1. β-(Al0.75Ga0.25)2O3–β-(Lu0.625In0.375)2O3 heterointerface grown on β-Al1.25Ga0.75O3(010): an ML model of a dielectric-dependent hybrid+SOC (remark: this method failed a lab check) conduction band offset of β-Lu1.25In0.75O3 with respect to β-Al1.5Ga0.5O3 -1.30 eV
2. film of Ta3Cr on amorphous HfSiO4: ML-r2SCAN (remark: a learned potential made the glass) unrelaxed W_sep 2.21 J/m²
3. P-4m2 InGaP2(100) [zincblende (110)] on 6H SiC(0001)B: ML-r2SCAN+rVV10 with HSE06 band edges valence band offset of InGaP2 with respect to SiC 0.86 eV
4. Ni host with In solute at T = 550 K: ML-r2SCAN Gibbs energy of GB segregation -0.74 eV
5. (102)-oriented Hf4NiPt3S12Sr4 surface in #4: ML-r2SCAN+rVV10 IP 4.23 eV
6. amorphous 68.6HfO2–14.3Al2O3–14.9TiO2–2.3SrO (mol%): ML-r2SCAN with HSE06's shift (remark: a learned potential made the glass; this method failed a lab check) predicted optical gap E_opt from Tauc extrapolation 4.34 eV
7. W5Si3 on a 6H-SiC (000-1) substrate: ML-r2SCAN interface energy per unit area 2.25 J/m²
8. NiSn15Te16 in Im-3m: ML-HSE06 predicted E_gap 0.00 eV